Estimates from a network trained on simulations for materials that may not exist (not calculations):

We ran ML-r2SCAN meta-GGA on Sr4Zn3Pd in Pmm2 and found that its E$_{f}$ is -0.32 eV atom⁻¹. When Rh4SnSb3 in Pm is calculated with ML-r2SCAN+rVV10, the estimated band gap is 0.00 eV. We ran ML-HSE06 hybrid DFT on the (11-3) surface of ZnNi2AsO6 in P1 (from the bulk band edges) and found that its IP is 7.53 eV. When the (33-1) surface of Na2OsO5 in Cc (from the bulk band edges) is calculated with ML-HSE06 hybrid DFT, the IP is 7.22 eV.